Estimated by a model fitted to DFT

Task: estimate the surrogate r²SCAN+rVV10 result for a film of Cd(0001) [P6<sub>3</sub>/mmc] on YNi<sub>2</sub>(100) [Fd-3m].
Answer: ideal work of separation (W<sub>sep</sub>) 2.2 J m⁻²

Task: estimate the surrogate r²SCAN+rVV10 result for a film of Ni<sub>3</sub>S<sub>2</sub>(01-12) [R32] on Ga<sub>2</sub>O<sub>3</sub>(100) [C2/m] (remark: this method failed a lab check: work of separation).
Answer: ideal work of separation (W<sub>sep</sub>) 0.9 J m⁻²

Q: What does surrogate r²SCAN+rVV10 give for a film of LaMg<sub>3</sub>(100) [Fm-3m] on Si(100) [Fd-3m] (remark: this method failed a lab check: work of separation)?
A: The ideal work of separation (W<sub>sep</sub>) is 2.6 J m⁻².

Q: What does surrogate r²SCAN+rVV10 give for Cmcm TaB(001) on P63/mmc Zr(10-11)?
A: The ideal work of separation (W<sub>sep</sub>) is 4.7 J m⁻².